Compound; Symmetry; Theory; Result
CClEr2; P6_3/mmc, No. 194; ML-r²SCAN, quasi-harmonic to first order; average linear CTE at room temperature (r2SCAN) 11.5 ppm/K
Mo host with Ni solute at T = 400 K; -; ML-r²SCAN; intergranular segregation free energy -1.24 eV